Neural-network predictions (not simulated directly)

crystal; space group; case; method; remark; result
MgPd9Co2; P4/mmm, no. 123; -; ML-r²SCAN; -; plasma frequency 4.75 eV
In6TeO12; R-3, no. 148; Sb atom occupying a Te lattice site; ML-r2SCAN with HSE06 band edges; further charges may be stable; transition level ε(1-/0) measured from the VBM 0.91 eV
K16InBi7Cl40; Cm, no. 8; -; ML-HSEsol; -; formation energy -1.65 eV atom⁻¹
a-Al0.66Hf0.23Y0.11O0.693N0.615; -; -; ML-r2SCAN with HSE06's shift; "a learned potential made the glass; this method failed a lab check"; estimated Tauc optical gap 3.97 eV